However they are worded, all statements below give machine-learned estimates of the named method's results, not calculations or measurements. Some random noise has been added.

The table lists the ML-HSE06 complex binding energy for neutral defects (> 0 is attractive) for a fluorine monovacancy adjacent to a substitutional lithium impurity at the calcium site in cubic CaF2 as about 4.8 eV.
Estimated binding energy (neutral defects, > 0 is attractive) for Be replacing Sr paired with Pt replacing Sr in antiferrodistortive SrTiO₃ (ML-HSE06): 0.16 eV.
With exchange and correlation described by ML-HSE06, the association energy (positive = bound) for neutral defects for chlorine substituting for carbon next to vanadium substituting for silicon in 4H-CSi is 2.2 eV.
In the case of a Cu vacancy next to a Sc interstitial defect in dicopper oxide (Pn3̄m, no. 224), the binding energy E_b for neutral defects (positive means attraction) from ML-HSE06 is 3.51 eV.
If you need the pairing energy for neutral pair from neutral constituents (energy cost of separating the pair) for vanadium on the Zn site next to Bi on the O site in B4 ZnO, ML-HSE06 gives 2.18 eV.
